Surrogate-model predictions

cubic InP(110) with an orthorhombic perovskite NaMgF₃(010) overlayer was studied in surrogate r2SCAN+rVV10, where its work of separation equals 0.33 J m⁻². Within surrogate r2SCAN+rVV10, I4/m Zr5Te4(110) on P-1 HfZrO4(110) [baddeleyite (110)] (remark: this method failed a lab check: work of separation) is found to have a work of separation of 1.25 J m⁻². tetragonal ZnF₂(100) with a perovskite YScO₃(001) overlayer was studied in surrogate r2SCAN+rVV10, where its work of separation equals 2.35 J m⁻². Within surrogate r2SCAN+rVV10, Fm-3m Ir(100) on P42/mnm GeO2(101) (remark: this method failed a lab check: work of separation) is found to have a work of separation of 2.28 J m⁻². rutile RuO₂(101) with a trigonal Ti₂O(011̄1) overlayer was studied in surrogate r2SCAN+rVV10, where its work of separation equals 4.57 J m⁻². cubic Nb₃Ge(110) with a cubic ScB₁₂(100) overlayer was studied in surrogate r2SCAN+rVV10, where its work of separation equals 5 J m⁻². Within surrogate r2SCAN+rVV10, Cd(0001) on MgSiN₂(100) (remark: this method failed its lab check) is found to have a work of separation of 1.03 J m⁻². Pm-3m BaSnO3(110) on I-42d ZnSnP2(101) was studied in surrogate r2SCAN+rVV10, where its work of separation equals 1.33 J m⁻².